Estimated by a model fitted to DFT

tetragonal PdSe(100) covered by rhombohedral Pt3Te4(0001) was studied in ML-predicted r²SCAN+rVV10 (remark: this method failed a lab check: work of separation), where its separation work equals 0.68 J/m^2.
cubic Ge(111) covered by tetragonal Ag2BaGeS4(100) was studied in ML-predicted r²SCAN+rVV10, where its separation work equals 1.17 J/m^2.
Within ML-predicted r²SCAN+rVV10, orthorhombic PdGe(101) covered by tetragonal CoPt(101) is found to have a separation work of 3.31 J/m^2.
Fm-3m RbF(100) on Fm-3m SnF3(100) was studied in ML-predicted r²SCAN+rVV10, where its separation work equals 0.21 J/m^2.
Fm-3m Cu(100) on Fd-3m CoAl2O4(100) was studied in ML-predicted r²SCAN+rVV10 (remark: this method failed a lab check: work of separation), where its separation work equals 1.57 J/m^2.
Within ML-predicted r²SCAN+rVV10, orthorhombic Pd3Te2(021) covered by cubic Yb(111) is found to have a separation work of 2.58 J/m^2.
orthorhombic LaAsTe(001) covered by A15 Nb3Te(100) was studied in ML-predicted r²SCAN+rVV10 (remark: this method failed a lab check: work of separation), where its separation work equals 1.82 J/m^2.
P42/n Zr3Si(100) on Cmc21 Cs2S3(010) was studied in ML-predicted r²SCAN+rVV10 (remark: this method failed a lab check: work of separation), where its separation work equals 1.43 J/m^2.
Within ML-predicted r²SCAN+rVV10, C2/m TaSb2(10-1) on P21/m MoTe2(001) is found to have a separation work of 0.34 J/m^2.
Within ML-predicted r²SCAN+rVV10, hexagonal Be(0001) covered by cubic AcH2(110) is found to have a separation work of 1.63 J/m^2.
Within ML-predicted r²SCAN+rVV10, Imma MgB7(010) on P-4m2 AlInAs2(112) [zincblende (110)] is found to have a separation work of 2.54 J/m^2.
I4/mcm BaTe2(112) on Fm-3m TbN(100) was studied in ML-predicted r²SCAN+rVV10, where its separation work equals 0.68 J/m^2.
Within ML-predicted r²SCAN+rVV10, A15 Nb3Te(100) covered by face-centered cubic Au(110) is found to have a separation work of 3.36 J/m^2.
Within ML-predicted r²SCAN+rVV10, α-BaCu2Se2(001) covered by cubic RuAl(100) (remark: this method failed a lab check: work of separation) is found to have a separation work of 3.2 J/m^2.
Within ML-predicted r²SCAN+rVV10, the NbO(110) (niobium monoxide structure)/Ca(001) interface (remark: this method has passed no lab check, and failed one on pairs that react) is found to have an ideal work of separation (W_sep) of 2.02 J/m^2.
Within ML-predicted r²SCAN+rVV10, tetragonal Mo3B2(110) covered by tetragonal Hf2Si(101) is found to have a separation work of 5.08 J/m^2.